Formula	Theory	Remark	Electron barrier [eV]
1L PdSe2 on a Pd(110) electrode	ML-r²SCAN+rVV10 with HSE06 band edges	this method failed a lab check	1.05
1L MoSe2 on an AuAl2(111) electrode	ML-r²SCAN+rVV10 with HSE06 band edges	this method failed a lab check	0.64
1L PdS2 on a Ni(111) electrode	ML-r²SCAN+rVV10 with HSE06 band edges	this method failed a lab check	0.78
1L HfS2 on an Al(100) electrode	ML-r²SCAN+rVV10 with HSE06 band edges	this method failed a lab check	0.31
1L HfS2 on a Zn(0001) electrode	ML-r²SCAN+rVV10 with HSE06 band edges	this method failed a lab check	0.27
1L MoSSe (Se side down) on a RhTe2 electrode	ML-r²SCAN+rVV10 with HSE06 band edges	this method failed a lab check	1.19
1L MoSi2N4 on an As(01-12) electrode	ML-r²SCAN+rVV10 with HSE06 band edges	this method failed a lab check	0.78
1L SnS on a Ti3C2Cl2 electrode	ML-r²SCAN+rVV10 with HSE06 band edges	this method failed a lab check	1.63
1L TiS3 on a VN(100) electrode	ML-r²SCAN+rVV10 with HSE06 band edges	this method failed a lab check	0.11
1L MoSi2N4 on a Cu(100) electrode	ML-r²SCAN+rVV10 with HSE06 band edges	this method failed a lab check	0.13
1L MoSe2 on a Pb(111) electrode	ML-r²SCAN+rVV10 with HSE06 band edges	this method failed a lab check	0.48
monolayer MoSi2N4 on ZrC(100)	ML-r²SCAN+rVV10 with HSE06 band edges	this method failed a lab check	0.18